Wherever a method is named below, the value is a machine-learned estimate of what it would give, not a calculation or measurement. Some random noise has been added.

The entry for an interface holding 2.9 atoms of F per square nanometre between Ba(110) and Ni2Si(100) (remark: not checked against measurements) records the estimated DFT (r2SCAN) relaxed work of separation (cost per unit area of detaching the film, with the impurity on the more favourable face) as about 1.79 J/m².
Estimated r2SCAN+rVV10 | C-terminated WC(0001) coated with Ca(111), with 6.3 B atoms per square nanometre at the boundary (remark: this method has passed no lab check, and failed one on pairs that react) | work of separation (relaxed separated slabs minus the joined interface, per unit area, with the impurity on its preferred side) | 2.9 J/m²
Evaluating the work of separation (relaxed, with the impurity staying on whichever surface gives the lower energy) for an interface holding a sheet density of 6.8e14 F atoms per cm² between Cu(001) and C-terminated WC(0001) (remark: this method has passed no lab check, and failed one on pairs that react) with estimated r2SCAN+rVV10 gives 1.7 J/m².
Property: impurity-modified work of separation; system: the Au(111)/zinc blende-structured SiC(110) stack with Zr at a dose of 3.2e14 cm^-2 between the layers (remark: this method failed its lab check); estimated r2SCAN+rVV10 value: about 2.6 J/m².
What does estimated DFT (r2SCAN) give for the work of separation after relaxation of the Co(0001)/Pt-terminated PtCoO2(0001) junction incorporating Zr at 10.4 atoms per nm² (remark: not checked against measurements)? 4.7 J/m².
Turning to Ta2C(0001) coated with Li(110), with Cl at 13.8 atoms per nm² at the boundary (remark: not checked against measurements), the estimated DFT (r2SCAN) relaxed film-substrate work of separation amounts to 0.0 J/m².
According to estimated r2SCAN+rVV10, the work of separation (relaxed separated slabs minus the joined interface, per unit area, with the impurity on its preferred side) for the Rh(111)/Si-terminated La2SiO5(010) interface after the addition of 1.1e15 H atoms per square centimetre (remark: this method failed a lab check: a work of adhesion's change between two substrates) equals about 0.6 J/m².
